In place of calculations or measurements, all entries below give a machine-learned model's estimate of what the named method would yield. Some random noise has been added.

The ML-estimated r2SCAN+rVV10 functional places the relaxed separation energy per unit area for MgO(001) (rock salt structure) covered first with O at 7.6 atoms per nm² and then with Ni(001) (remark: this method failed a lab check: a work of adhesion's change between two substrates) at 1.0 J/m².
Next is Rh(111) on ZnO(10-10) (wurtzite structure) with O at a coverage of 0.44 ML between them (remark: this method failed a lab check: a work of adhesion's change between two substrates), where ML-estimated r2SCAN+rVV10 puts the relaxed work of separation (impurity left on the energetically preferred surface) at 0.65 J/m².
The ML-estimated r2SCAN data give the work of separation for a layer of Cr(110) on a substrate of NbN(110) (rock salt structure) with 5.2 S atoms per square nanometre sandwiched between them (remark: not checked against measurements) as about 1.50 J/m2.
System: the Os(0001)/CrB-type VB(111) interface with S at a dose of 4.8e14 cm^-2 (remark: this method has passed no lab check, and failed one on pairs that react); functional: ML-estimated r2SCAN+rVV10; relaxed adhesion energy (work per area to split the interface, minimized over which surface keeps the impurity): about 2.1 J/m2.
In this work, the work of separation for the interface between Sb(0001) and monazite-type LaPO4(010) containing a sheet density of 9.3e14 O atoms per cm² (remark: this method failed a lab check: a work of adhesion's change between two substrates) at the ML-estimated r2SCAN+rVV10 level is 0.2 J/m².
Note on the interface between Rh(111) and monazite-type LaPO4(010) containing a sheet density of 3.5e14 C atoms per cm² (remark: this method failed a lab check: a work of adhesion's change between two substrates): impurity-modified work of separation with ML-estimated r2SCAN+rVV10 is 0.75 J/m².
Note on the Al(001)-on-ZrO2(100) (polar orthorhombic hafnia structure) interface carrying 13.6 atoms/nm² of N (remark: not checked against measurements): work of adhesion (energy per area to part the interface into relaxed surfaces, leaving the impurity where the energy is lower) with ML-estimated r2SCAN is 1.88 J/m2.
The ML-estimated r2SCAN+rVV10 value of the relaxed separation energy per unit area for the W(110)/PtCoO2(11-20) (delafossite structure) stack with 2.6 atoms of B per square nanometre between the layers (remark: this method has passed no lab check, and failed one on pairs that react) is about 4.3 J/m2.
For reference, the ML-estimated r2SCAN relaxed work of separation (cost per unit area of detaching the film, with the impurity on the more favourable face) for Os(0001) on CaF2(111) (fluorite structure) with Ti at 9.0 atoms per nm² trapped beneath the film (remark: not checked against measurements) is 1.3 J/m2.
